Machine-learning estimates, not calculations

Q: What does ML-HSE06 give for Sn on Hf's site next to interstitial Li in polar orthorhombic HfO2 (remark: shallow levels aren't counted)?
A: The thermodynamic +1/-1 level above the valence band is 4.42 eV.

Q: What does estimated HSE06 give for the 1NN complex of the V_Ca defect with Br substituting for F in fluorite CaF2 (remark: shallow levels aren't counted)?
A: The 0/-1 level, VBM-referenced is 2.99 eV.

Q: What does ML-predicted HSE06 give for a nearest-neighbor pair of interstitial copper and rhenium on the zirconium site in monoclinic ZrO2 (remark: shallow levels aren't counted)?
A: The location of ε(-1/-2) above the valence band edge is 4.84 eV.

Q: What does ML-estimated HSE06 give for the first-neighbour pair formed by a single In atom replacing Ti and one C atom in place of a host O atom in anatase (TiO2) (remark: shallow levels aren't counted)?
A: The transition level above valence band (0/-3) is 3.4 eV.

Task: estimate the ML-HSE06 result for a Be_W substitution next to a vacant tungsten site in 2H-WSe2 (space group P63/mmc) (remark: shallow levels aren't counted).
Answer: E(-2/-3) − E_VBM 1.2 eV

Task: estimate the estimated HSE06 result for a Mg_Sc substitution beside As on the O site in bixbyite Sc2O3 (remark: shallow levels aren't counted).
Answer: +4/+2 level relative to the VBM 1.78 eV

Q: What does ML-predicted HSE06 give for substitutional Ga on the Ti site immediately neighbouring In substituting for Ti in tetragonal SrTiO3 (space group I4/mcm) (remark: shallow levels aren't counted)?
A: The E(0/-2) − E_VBM is 0.52 eV.

Task: estimate the ML-predicted HSE06 result for Ga on C's site next to interstitial Cr in 4H-SiC (remark: shallow levels aren't counted).
Answer: thermodynamic +2/+1 level above the valence band 0.46 eV

Task: estimate the surrogate HSE06 result for C at a site normally held by O immediately neighbouring the O interstitial in fluorite CeO2 (remark: shallow levels aren't counted).
Answer: ε(+6/+4) referenced to the valence band edge 1.18 eV

Task: estimate the ML-HSE06 result for a nearest-neighbor pair of Si replacing a N atom and a S_N substitution in beta-Si3N4 (remark: shallow levels aren't counted).
Answer: +2/0 ionization level above the VBM 2.59 eV

Task: estimate the ML-estimated HSE06 result for a Co interstitial beside F on the O site in α-Al2O3 (space group R-3c) (remark: shallow levels aren't counted).
Answer: thermodynamic charge transition level (+1/0) from the valence band 6.25 eV

Q: What does ML-HSE06 give for the Ga-on-Mg substitution adjacent to C at a site normally held by O in rock-salt MgO (remark: shallow levels aren't counted)?
A: The transition level above valence band (0/-1) is 3.73 eV.

Q: What does ML-HSE06 give for a complex of Ba at a Ga site and Te substituting for O in crystalline InGaZnO4, with Ga and Zn ordered in rows (remark: shallow levels aren't counted)?
A: The ε(+4/+3) − E_V is 0.35 eV.

Q: What does ML-predicted HSE06 give for a complex of tungsten replacing an aluminum atom and a lithium interstitial in wurtzite AlN (space group P63mc) (remark: shallow levels aren't counted)?
A: The transition level above valence band (+1/0) is 4.03 eV.

Task: estimate the surrogate HSE06 result for an extra K atom between lattice sites next to a single N atom replacing C in C (space group Fd-3m) (remark: shallow levels aren't counted).
Answer: +2/+1 level, VBM-referenced 1.53 eV

Q: What does ML-predicted HSE06 give for a complex of carbon replacing a silicon atom and substitutional nitrogen on the oxygen sublattice in zircon, ZrSiO4 (remark: shallow levels aren't counted)?
A: The +4/+3 thermodynamic level (from VBM) is 1.29 eV.